Approximate values: calculated results with some random noise added.

The approximate HSE06 hybrid DFT number for the acceptor level (0/−) below E_c of O on N's site next to a vacancy of Ga in wurtzite GaN (P63mc) is about 1.3 eV.
This section concerns a vacancy of Si next to interstitial O in β-Si3N4 (P63/m) (remark: the host may rearrange around v_Si–O_i(-5); v_Si–O_i(-5) may not be converged; the host may rearrange around v_Si–O_i(-6); v_Si–O_i(-6) may not be converged; v_Si–O_i can rearrange into a lower defect), whose transition level (5−/6−) below E_c in approximate HSE06 hybrid DFT is about 0.95 eV.
For a pair made of a substitutional Si impurity at the Zn site and a substitutional Si impurity at the Zn site (Si_Zn–Si_Zn) in wurtzite ZnO (remark: Si_Zn–Si_Zn(+4) may not be converged; at or just beyond a band edge in HSE06), the transition level (4+/2+) below E_c at the approximate PBE0 level of theory is 0.30 eV.
Next is a substitutional Y impurity at the Hf site (Y_Hf) in HfO2 (Pca21, #29), where approximate HSE06 hybrid DFT puts the acceptor level (0/−) below E_c at about 5.7 eV.
